Properties predicted by machine learning for possibly hypothetical materials (not first-principles results)

dysprosium aluminium borate (Imm2) (at a temperature of 300 K) was studied in ML-r2SCAN, where its κ_L equals 8 W/m·K. CaIn4Se7 (Pc) (at a temperature of 300 K) was studied in ML-r²SCAN+rVV10, where its κ_L equals 0.5 W/m·K. Sr2ZnAsN (P2_1/m) (at a temperature of 300 K) was studied in ML-r²SCAN+rVV10, where its κ_L equals 4 W/m·K. Within ML-r2SCAN, Ba7NaZrAuO11 (Ibam) (at a temperature of 300 K) is found to have a κ_L of 2.0 W/m·K. Within ML-r²SCAN+rVV10, ZrZn3W3S17 (C2/c) (at a temperature of 300 K) is found to have a κ_L of 1.4 W/m·K. Within ML-r2SCAN, Mg4CdS5 (R3m) (at 300 K) is found to have a κ_L of 14 W/m·K. Within ML-r2SCAN, NaZnAl2N3 (Pbca) (at a temperature of 300 K) is found to have a κ_L of 5 W/m·K. Within ML-r²SCAN+rVV10, Mo2O3S (P3m1) (at 300 K) is found to have a κ_L of 66 W/m·K.